Cr3AlZn2S8 [R-3m] | ML-r2SCAN | m*_DOS (electrons) 1.44 m₀